# Approximate values from a learned model (not calculations)

[ML-r²SCAN] Y₃AlIn₂O₉ in Cm: mass density = 5.7 g/cm³
[ML-r²SCAN] BaNiZrSe3 in Cmcm: vibrational free energy F_vib at T = 50 K = 24 meV/atom
[ML-r2SCAN+rVV10] ReTeSeCl4 in I-4: hole mass parallel to the c-axis = 18 m_0
[ML-r2SCAN + spin-orbit coupling] Li₃TlGa₂O₆ in Cmc2₁: spin splitting ΔE_VB = 2.3 meV